SrCuAs2O7(100) surface [P2_1/c, No. 14] / ML-r2SCAN meta-GGA / surface energy: 0.6 J/m2